{"compound": "CaO2Sr", "space_group": "I4_1/amd, no. 141", "system": "N_O defect", "method": "ML-HSE06", "remark": "further charges may be stable", "acceptor level (−1/0) above Ev [eV]": 2.55}
{"compound": "CLi2N2", "space_group": "I4/mmm, no. 139", "system": "H_i defect", "method": "ML-HSE06", "remark": "further charges may be stable", "acceptor level (−1/0) above Ev [eV]": 3.07}
{"compound": "AlMgSe4Y", "space_group": "Imma, no. 74", "system": "Be_Al defect", "method": "ML-r2SCAN+rVV10 with HSE06 band edges", "remark": "further charges may be stable", "acceptor level (−1/0) above Ev [eV]": 0.28}
{"compound": "CuFSeSr", "space_group": "P4/nmm, no. 129", "system": "S_F defect", "method": "ML-r2SCAN with HSE06 band edges", "remark": "further charges may be stable", "acceptor level (−1/0) above Ev [eV]": 0.08}
{"compound": "O8Sr2Zr3", "space_group": "C2/m, no. 12", "system": "Nb_Zr defect", "method": "ML-HSE06", "remark": "further charges may be stable", "acceptor level (−1/0) above Ev [eV]": 4.84}
{"compound": "Ba6S5Te", "space_group": "C2/m, no. 12", "system": "Br_Te defect", "method": "ML-HSE06", "remark": "further charges may be stable", "acceptor level (−1/0) above Ev [eV]": 3.13}
{"compound": "Cu2Se3TeV2", "space_group": "C2, no. 5", "system": "Va_Cu defect", "method": "ML-DD-RSH-CAM", "remark": "further charges may be stable", "acceptor level (−1/0) above Ev [eV]": 0.08}
{"compound": "BLi3S3", "space_group": "Pnma, no. 62", "system": "Fe_Li defect", "method": "ML-r2SCAN with HSE06 band edges", "remark": "further charges may be stable", "acceptor level (−1/0) above Ev [eV]": 3.92}
{"compound": "Ca2O4Si", "space_group": "I4/mmm, no. 139", "system": "Li_Ca defect", "method": "ML-r2SCAN with HSE06 band edges", "remark": "further charges may be stable", "acceptor level (−1/0) above Ev [eV]": 0.89}
{"compound": "MgSe2", "space_group": "Pa-3", "system": "Y on Se's site", "method": "ML-r2SCAN with HSE06 band edges", "remark": "further charges may be stable", "acceptor level (−1/0) above Ev [eV]": 1.56}
{"compound": "Mg3MoN4", "space_group": "Pmn2_1, no. 31", "system": "Nb_Mo defect", "method": "ML-DD-RSH-CAM", "remark": "further charges may be stable", "acceptor level (−1/0) above Ev [eV]": 1.17}
{"compound": "Cl8GeNa6", "space_group": "Fm-3m, no. 225", "system": "Se_Cl defect", "method": "ML-DD-RSH-CAM", "remark": "further charges may be stable", "acceptor level (−1/0) above Ev [eV]": 2.67}
{"compound": "NO3PSr2", "space_group": "Pnma, no. 62", "system": "As_O defect", "method": "ML-r2SCAN with HSE06 band edges", "remark": "further charges may be stable", "acceptor level (−1/0) above Ev [eV]": 2.20}
{"compound": "Cu2MgSiSeS3", "space_group": "Cm", "system": "As on S's site", "method": "ML-HSE06", "remark": "further charges may be stable", "acceptor level (−1/0) above Ev [eV]": 1.03}
{"compound": "CsF5PdZn", "space_group": "Imma, no. 74", "system": "Va_F defect", "method": "ML-DD-RSH-CAM", "remark": "further charges may be stable", "acceptor level (−1/0) above Ev [eV]": 4.79}
{"compound": "Ruddlesden–Popper Ba3O7Zr2", "system": "F_O defect", "method": "ML-HSE06", "remark": "further charges may be stable", "acceptor level (−1/0) above Ev [eV]": 4.89}